crystal; space group; case; method; remark; ionization potential (IP) [eV]
Mg3Be4Te7; P21; (011) surface plane; ML-r2SCAN+rVV10; -; 5.8
Ge2SeSO2; P-3m1; (0001) surface; ML-r2SCAN+rVV10; -; 6.7
Na2CeNpN4; P2/m; (100) surface; ML-DFT-r2SCAN; -; 2.3
Tc2Se3Te; P-1; (001) surface; ML-r2SCAN+rVV10; -; 5.2
MgPdUO6; P312; (0001) surface; ML-DFT-r2SCAN; -; 8.0
Cl2Ge2O3; C2/m; (001) surface plane; ML-DFT-r2SCAN; -; 8.0
SrCaLu2O5; Cmcm; (010) surface; ML-DFT-r2SCAN; -; 4.4
K2CN2; C2/m; (20-3) surface; ML-r2SCAN+rVV10; -; 3.6
Bi4Se3O3; Fm-3; (110) surface plane; ML-r2SCAN+D4; -; 5.1
Cu2Zr2O5; P21/c; (10-2) surface plane; ML-DFT-r2SCAN; -; 4.9
TbCdAgB12S5; P-1; (1-11) surface; ML-DFT-r2SCAN; 4f levels left out; 4.9
Fe2O(SeO4)2; Cmce; (010) surface; ML-r2SCAN+U; -; 8.1
SrTiF6; R-3m; (01-15) surface plane; ML-r2SCAN+U+rVV10; -; 9.5
Hg3Al2Se6; R3; (10-11) surface plane; ML-DFT-r2SCAN; -; 5.9
Ga4SnO8; C2/m; (20-1) surface plane; ML-DFT-r2SCAN; -; 8.2
Gd4Po3S4; C2/m; (001) surface; ML-DFT-r2SCAN; -; 5.6
Fe2ScIrO6; P312; (2-1-12) surface plane; ML-DFT-r2SCAN; -; 4.8
Li2AlGaSe4; P3; (01-11) surface plane; ML-DFT-r2SCAN; -; 5.8
LiScSnWO6; P21; (001) surface plane; ML-DFT-r2SCAN; -; 5.4
Mg14Ge17N32; P1; (1-12) surface plane; ML-DFT-r2SCAN; -; 4.9
K4Ag2AsP; Amm2; (012) surface plane; ML-r2SCAN+rVV10; -; 2.5
Ga2P3N7; P-421m; (101) surface plane; ML-DFT-r2SCAN; -; 6.0
Cs2Li2PaTe4; C2/m; (20-1) surface plane; ML-r2SCAN+rVV10; -; 2.5
Mg3In2Se6; Cc; (110) surface plane; ML-DFT-r2SCAN; -; 6.2
Ca6Se5S; C2/m; (131) surface plane; ML-r2SCAN+rVV10; -; 5.0
LiAg2O2; Pnma; (011) surface plane; ML-r2SCAN+rVV10; -; 5.1
La3BO3N2; P-6m2; (11-20) surface plane; ML-DFT-r2SCAN; -; 3.2
BaMn(CO3)2; R-3; (10-17) surface plane; ML-DFT-r2SCAN; -; 4.7
Na4NiSnGeWO10; P-1; (010) surface; ML-r2SCAN+rVV10; -; 4.9
BeZnTe2; I-42d; (110) surface plane; ML-DFT-r2SCAN; -; 5.5
Ag3Y3(BO3)4; P63mc; (10-10) surface plane; ML-r2SCAN+rVV10; -; 5.3
AgCdAlS3; C2221; (011) surface plane; ML-r2SCAN+rVV10; -; 6.2